This document contains no calculations or measurements, only machine-learned estimates of what each named method would give. Some random noise has been added.

Checked the ML-estimated r2SCAN+rVV10 relaxed interfacial work of separation for the Ag(111)/HfO2(001) (baddeleyite structure) interface with H at 7.6 atoms per nm² (remark: this method failed a lab check: a work of adhesion's change between two substrates) and got 0.58 J/m2.
Based on ML-estimated r2SCAN+rVV10, the work of adhesion (energy per area to part the interface into relaxed surfaces, leaving the impurity where the energy is lower) for the Ti(0001)/WC-ended W2C(110) (ζ-Fe2N structure) interface with a sheet density of 8.8e14 S atoms per cm² (remark: this method has passed no lab check, and failed one on pairs that react) is estimated at about 3.10 J/m².
[ML-estimated r2SCAN+rVV10] The film-substrate work of separation (including relaxation, with the impurity remaining on the surface where it is more stable) for Sn(100) bonded to V-ended cubic perovskite-type SrVO3(001) with a sheet density of 2.7e14 C atoms per cm² in between (remark: this method has passed no lab check, and failed one on pairs that react) is 0.9 J/m2.
Entry for an overlayer of Pd(001) on MoO2(100) (tugarinovite structure) with 2.4 atoms/nm² of S at the buried interface (remark: this method has passed no lab check, and failed one on pairs that react): ML-estimated r2SCAN+rVV10 relaxed separation work (lower of the values for leaving the impurity on the film or on the substrate) = about 1.18 J/m2.
Question: For an interface holding 0.12 ML of O between CuZn(110) and CoSi2(111) (fluorite structure) (remark: not checked against measurements), what is the relaxed work of adhesion in ML-estimated r2SCAN? Answer: 1.72 J/m2.
Turning to the Ag(001)/SiO2(0001) (quartz structure) stack with S impurities at 7.8e14 cm⁻² between the layers (remark: not checked against measurements), the ML-estimated r2SCAN work of separation after relaxation amounts to 0.1 J/m2.
Question: For the Cu(111)/MnP-type NiGe(011) interface after the addition of C at an areal density of 5.6 nm^-2 (remark: this method has passed no lab check, and failed one on pairs that react), what is the relaxed separation work in ML-estimated r2SCAN+rVV10? Answer: 2.1 J/m2.
System: Pb(111) on rhombohedral trifluoride-type AlF3(01-12) with an amount of P equivalent to 1.33 ML trapped beneath the film (remark: this method failed a lab check: a work of adhesion's change between two substrates); functional: ML-estimated r2SCAN+rVV10; relaxed separation energy per unit area: 0.2 J/m2.
In ML-estimated r2SCAN, the relaxed work of separation (cost per unit area of detaching the film, with the impurity on the more favourable face) associated with Ag(001)/ZnO(10-10) (wurtzite structure) with Mg at an areal density of 7.0 nm^-2 between film and substrate (remark: not checked against measurements) is about 2.1 J/m2.
For Cu(111) on MnP-type NiGe(111) with B at a coverage of 0.33 ML between them (remark: not checked against measurements), the relaxed work of separation (cost per unit area of detaching the film, with the impurity on the more favourable face) at the ML-estimated r2SCAN level of theory is about 2.01 J/m².
Property: work of separation; system: a layer of Pt3Sn(111) on a substrate of O-ended delafossite-type PdCoO2(0001) with O at 0.75 monolayer coverage sandwiched between them (remark: this method has passed no lab check, and failed one on pairs that react); ML-estimated r2SCAN+rVV10 value: 1.69 J/m2.
ML-estimated r2SCAN+rVV10 predicts the relaxed work of adhesion for the Cd(0001)/CoSi(110) (FeSi structure) stack with 7.4 atoms/nm² of P between the layers (remark: this method has passed no lab check, and failed one on pairs that react) to be 0.8 J/m2.
For the Sn(100)/TiN(001) (rock salt structure) interface after the addition of 2.2e14 atoms/cm² of Mg (remark: this method has passed no lab check, and failed one on pairs that react), the interfacial work of separation expected from ML-estimated r2SCAN+rVV10 is 1.12 J/m2.
[ML-estimated r2SCAN+rVV10] The interfacial work of separation for an overlayer of Cu3Au(111) on C49-type TiSi2(111) with 0.21 ML of Mg at the buried interface (remark: this method has passed no lab check, and failed one on pairs that react) is about 2.1 J/m².
Note that the ML-estimated r2SCAN+rVV10 relaxed separation energy per unit area for TiN(001) bonded to V2C(110) (ζ-Fe2N structure) with S at an areal density of 6.4 nm^-2 in between (remark: this method has passed no lab check, and failed one on pairs that react) is 0.8 J/m².
